| crystal | space group | theory | direct absorption onset at α = 1 μm⁻¹ [eV] |
|---|---|---|---|
| Ge2MnO5 | P2_1/c | ML-r2SCAN+U shifted to the HSE06 gap | 3.7 |
| LaAlS3 | I41md | ML-r2SCAN+rVV10 shifted to the HSE06 gap | 3.2 |
| La2AuI4 | P2_1/c | ML-r2SCAN shifted to the HSE06 gap | 1.1 |
| CuMoPdO6 | P-421m | ML-r2SCAN+rVV10 shifted to the HSE06 gap | 2.0 |
| FeSnNbO6 | P-31c | ML-r2SCAN+U shifted to the HSE06 gap | 3.6 |
| Cs3Zr2Br9 | P6_3/mmc | ML-r2SCAN+rVV10 shifted to the HSE06 gap | 1.4 |
| BaDy2CuO5 | Pnma | ML-r2SCAN shifted to the HSE06 gap | 3.7 |
| Lu4Ga2O9 | P2_1/c | ML-r2SCAN shifted to the HSE06 gap | 5.1 |
| I10H14Br2Si | P-1 | ML-r2SCAN+rVV10 shifted to the HSE06 gap | 2.7 |
| SrMn3O4 | P21 | ML-r2SCAN+U shifted to the HSE06 gap | 2.7 |
| SrMg2S3 | Immm | ML-r2SCAN+rVV10 shifted to the HSE06 gap | 3.9 |
| Ba2La(OH)7 | C2/c | ML-r2SCAN shifted to the HSE06 gap | 6.0 |
| Ag6NpO6 | R-3m | ML-r2SCAN shifted to the HSE06 gap | 2.6 |
| Ge2Sb2Se7 | Pmmn | ML-r2SCAN+rVV10 shifted to the HSE06 gap | 1.7 |
| NaPbGaF6 | P312 | ML-r2SCAN shifted to the HSE06 gap | 6.5 |
| FrAg3SeS | P3m1 | ML-r2SCAN+rVV10 shifted to the HSE06 gap | 3.0 |